A fitted model's guesses for real and hypothetical materials

We ran ML-r²SCAN+rVV10 on Immm RbO(001) on C2/c BiO2(100) and found that its interface dipole potential step ΔV is -2.87 eV.
When cubic ZnSe(100) grown on cubic ZnSe(110) is calculated with ML-r²SCAN+rVV10, the interface dipole potential step ΔV is 0.05 eV.